# Estimates from a network trained on simulations

Within ML-DFT-r2SCAN, In$_2$AlSb$_6$P$_3$O$_{18}$ (P1) is found to have a heat of formation of -1.84 eV/atom. Within ML-DFT-r2SCAN, InGeIS (P-6m2) is found to have a r2SCAN-calculated ε$_{inf}$ of 11.0. A vacant Se site in Mo$_2$WMgSe$_6$ (Imm2) was studied in ML-DFT-HSE06 (remark: further charges may be stable), where its (1-/0) thermodynamic transition level above the valence band edge equals 1.01 eV. Within ML-DFT-r2SCAN, InP(110) with a ScAs overlayer is found to have an interfacial energy of 0.44 J m-2.